Surrogate-model predictions

cubic OsSi(110) on top of cubic SiC<sub>2</sub>N<sub>4</sub>(110) / ML-r2SCAN+rVV10 / work of separation W<sub>sep</sub>: 0.95 J/m^2
cubic Ta(100) on top of hexagonal AlB<sub>2</sub>(10-12) / ML-r2SCAN+rVV10 / work of separation W<sub>sep</sub>: 4.26 J/m^2
N-terminated ε-Fe2N-type Ta<sub>2</sub>N(−12−11)–Sc(0001) interface / ML-r2SCAN+rVV10 (remark: this method has passed no lab check, and failed one on pairs that react) / work of separation W<sub>sep</sub>: 4.01 J/m^2
Pnma PbBr2(001) on F-43m InP(111)B / ML-r2SCAN+rVV10 / work of separation W<sub>sep</sub>: 0.37 J/m^2
orthorhombic PdSe<sub>2</sub>(001) on top of orthorhombic BaNb<sub>2</sub>O<sub>6</sub>(001) / ML-r2SCAN+rVV10 / work of separation W<sub>sep</sub>: 0.33 J/m^2
hexagonal Ti<sub>2</sub>InN(0001) on top of cubic Fe(110) / ML-r2SCAN+rVV10 / work of separation W<sub>sep</sub>: 5.19 J/m^2
Pnma HfSi(110) on Im-3m Nb(110) / ML-r2SCAN+rVV10 / work of separation W<sub>sep</sub>: 3.69 J/m^2
cubic ZrIr<sub>3</sub>(111) on top of hexagonal Nb<sub>2</sub>GaC(0001) / ML-r2SCAN+rVV10 / work of separation W<sub>sep</sub>: 5.61 J/m^2
tetragonal NiF<sub>2</sub>(100) on top of cubic CaS(100) / ML-r2SCAN+rVV10 / work of separation W<sub>sep</sub>: 0.52 J/m^2
monoclinic Nb<sub>2</sub>Se(001) on top of hexagonal SrPd<sub>5</sub>(10-10) / ML-r2SCAN+rVV10 / work of separation W<sub>sep</sub>: 2.3 J/m^2
Pnma ZrPtGe(100) on P21/c TaON(111) / ML-r2SCAN+rVV10 (remark: this method failed a lab check: work of separation) / work of separation W<sub>sep</sub>: 2.86 J/m^2
P63/mmc Ho(0001) on F-43m SiC(111)A / ML-r2SCAN+rVV10 (remark: this method failed a lab check: work of separation) / work of separation W<sub>sep</sub>: 4.46 J/m^2
Fm-3m YB12(110) on F-43m SiC(110) / ML-r2SCAN+rVV10 (remark: this method failed a lab check: work of separation) / work of separation W<sub>sep</sub>: 4.48 J/m^2
cubic Pt(100) on top of cubic CdS(100) / ML-r2SCAN+rVV10 (remark: this method failed a lab check: work of separation) / work of separation W<sub>sep</sub>: 2.59 J/m^2
tetragonal FeNi(101) on top of tetragonal CdZnTe<sub>2</sub>(100) [zincblende (110)] / ML-r2SCAN+rVV10 (remark: this method failed a lab check: work of separation) / work of separation W<sub>sep</sub>: 1.47 J/m^2
cubic Ta(100) on top of hexagonal V<sub>2</sub>AlC(0001) / ML-r2SCAN+rVV10 / work of separation W<sub>sep</sub>: 4.47 J/m^2
cubic SrTl(100) on top of rhombohedral GaGeTe(0001) / ML-r2SCAN+rVV10 (remark: this method failed a lab check: work of separation) / work of separation W<sub>sep</sub>: 0.92 J/m^2
Pm-3m ScPt3(100) on F-43m HfPdSn(100) / ML-r2SCAN+rVV10 (remark: this method failed a lab check: work of separation) / work of separation W<sub>sep</sub>: 3.69 J/m^2
tetragonal CoPt(101) on top of cubic MgPd(110) / ML-r2SCAN+rVV10 / work of separation W<sub>sep</sub>: 3.29 J/m^2
cubic AgBr(110) on top of cubic Ca<sub>2</sub>Ta<sub>2</sub>O<sub>7</sub>(110) / ML-r2SCAN+rVV10 / work of separation W<sub>sep</sub>: 0.42 J/m^2
cubic Sc<sub>3</sub>InN(100) on top of cubic RbCaF<sub>3</sub>(100) / ML-r2SCAN+rVV10 (remark: this method failed a lab check: work of separation) / work of separation W<sub>sep</sub>: 1.3 J/m^2
cubic Ti<sub>3</sub>InN(100) on top of cubic RuAl(110) / ML-r2SCAN+rVV10 / work of separation W<sub>sep</sub>: 4.23 J/m^2
cubic SrPd<sub>2</sub>(111) on top of hexagonal Zr<sub>2</sub>N<sub>2</sub>S(0001) / ML-r2SCAN+rVV10 (remark: this method failed a lab check: work of separation) / work of separation W<sub>sep</sub>: 1.59 J/m^2
hexagonal CuS(0001) on top of orthorhombic SrSn(001) / ML-r2SCAN+rVV10 / work of separation W<sub>sep</sub>: 1.3 J/m^2
matlockite-type BiOCl(001)–Ce(111) interface / ML-r2SCAN+rVV10 (remark: this method failed a lab check: a work of adhesion's change between two substrates) / work of separation W<sub>sep</sub>: 1.02 J/m^2
hexagonal AuSn(10-10) on top of cubic PbTiO<sub>3</sub>(100) / ML-r2SCAN+rVV10 (remark: this method failed a lab check: work of separation) / work of separation W<sub>sep</sub>: 0.66 J/m^2
cubic K<sub>2</sub>PdCl<sub>6</sub>(111) on top of orthorhombic Pb<sub>3</sub>O<sub>4</sub>(110) / ML-r2SCAN+rVV10 / work of separation W<sub>sep</sub>: 0.35 J/m^2
rhombohedral As(0001) on top of orthorhombic PdSi(101) / ML-r2SCAN+rVV10 / work of separation W<sub>sep</sub>: 1.05 J/m^2
P212121 BaGeO3(001) on P63/mmc SrAgP(10-12) / ML-r2SCAN+rVV10 / work of separation W<sub>sep</sub>: 1.14 J/m^2
cubic Ti<sub>3</sub>AlC(111) on top of hexagonal WC(10-11) / ML-r2SCAN+rVV10 / work of separation W<sub>sep</sub>: 4.79 J/m^2
tetragonal Bi<sub>2</sub>MgO<sub>6</sub>(110) on top of tetragonal SrTiN<sub>2</sub>(001) / ML-r2SCAN+rVV10 / work of separation W<sub>sep</sub>: 1.92 J/m^2
tetragonal Mo<sub>2</sub>N(100) on top of tetragonal PbTiO<sub>3</sub>(100) / ML-r2SCAN+rVV10 (remark: this method failed a lab check: work of separation) / work of separation W<sub>sep</sub>: 2.89 J/m^2